{"compound": "BaIr2Si2", "space_group": "I4/mmm", "method": "ML-DFT-r2SCAN", "intrinsic resistivity at 300 K [micro-ohm cm]": 19.3}
{"compound": "Ge8PtRh7Sc8", "space_group": "Pnma", "method": "ML-DFT-r2SCAN", "intrinsic resistivity at 300 K [micro-ohm cm]": 81}
{"compound": "HfLaSe3", "space_group": "C2/m", "method": "ML-DFT-r2SCAN", "intrinsic resistivity at 300 K [micro-ohm cm]": 99}
{"compound": "GeMn3Rh", "space_group": "Pm-3m", "method": "ML-DFT-PBEsol", "intrinsic resistivity at 300 K [micro-ohm cm]": 70}
{"compound": "NiS5Y6", "space_group": "C2/m", "method": "ML-DFT-PBEsol", "intrinsic resistivity at 300 K [micro-ohm cm]": 58}
{"compound": "In3Mg16O18Ra3", "space_group": "Pmma", "method": "ML-DFT-PBEsol", "intrinsic resistivity at 300 K [micro-ohm cm]": 28.3}
{"compound": "DyGa3Sc2", "space_group": "P6/mmm", "method": "ML-DFT-r2SCAN", "intrinsic resistivity at 300 K [micro-ohm cm]": 39.9}
{"compound": "BiNi2Sr", "space_group": "Pmmn", "method": "ML-DFT-r2SCAN", "intrinsic resistivity at 300 K [micro-ohm cm]": 28.9}
{"compound": "Ir4Pd3Si4", "space_group": "I-43m", "method": "ML-PBEsol + SOC", "intrinsic resistivity at 300 K [micro-ohm cm]": 87}
{"compound": "MnNi2Si2Zr", "space_group": "R32", "method": "ML-DFT-PBEsol", "intrinsic resistivity at 300 K [micro-ohm cm]": 70}
{"compound": "PaPt3", "space_group": "P63/mmc", "method": "ML-DFT-r2SCAN", "intrinsic resistivity at 300 K [micro-ohm cm]": 26.1}
{"compound": "C35K7Ni7Si6Y19", "space_group": "Cmmm", "method": "ML-DFT-PBEsol", "intrinsic resistivity at 300 K [micro-ohm cm]": 64}
{"compound": "AcAu4Co3Pd6", "space_group": "P4/mmm", "method": "ML-DFT-r2SCAN", "intrinsic resistivity at 300 K [micro-ohm cm]": 16.3}
{"compound": "Sb3Zr5", "space_group": "P4/nmm", "method": "ML-DFT-PBEsol", "intrinsic resistivity at 300 K [micro-ohm cm]": 61}
{"compound": "Al4Lu", "space_group": "I4/m", "method": "ML-PBEsol + SOC", "intrinsic resistivity at 300 K [micro-ohm cm]": 12.2}
{"compound": "CSnTi2", "space_group": "P6_3/mmc", "method": "ML-DFT-r2SCAN", "intrinsic resistivity at 300 K [micro-ohm cm]": 14.4}
{"compound": "BeIr2Si", "space_group": "Fm-3m", "method": "ML-DFT-r2SCAN", "intrinsic resistivity at 300 K [micro-ohm cm]": 7.9}
{"compound": "Be4CuSn", "space_group": "P2_1/m", "method": "ML-DFT-PBEsol", "intrinsic resistivity at 300 K [micro-ohm cm]": 13.8}
{"compound": "Co3Mn", "space_group": "Pm-3m", "method": "ML-PBEsol + SOC", "intrinsic resistivity at 300 K [micro-ohm cm]": 10.4}
{"compound": "BO4V5", "space_group": "C2/m", "method": "ML-DFT-r2SCAN", "intrinsic resistivity at 300 K [micro-ohm cm]": 62}
{"compound": "MgNi2Zr", "space_group": "P4/mmm", "method": "ML-DFT-r2SCAN", "intrinsic resistivity at 300 K [micro-ohm cm]": 19.0}
{"compound": "AgInZr4", "space_group": "P4_2/nmc", "method": "ML-DFT-PBEsol", "intrinsic resistivity at 300 K [micro-ohm cm]": 49}
{"compound": "As6Cu6EuMg2", "space_group": "C2/m", "method": "ML-DFT-r2SCAN", "intrinsic resistivity at 300 K [micro-ohm cm]": 48}
{"compound": "NTa2", "space_group": "P-3m1", "method": "ML-DFT-r2SCAN", "intrinsic resistivity at 300 K [micro-ohm cm]": 16.2}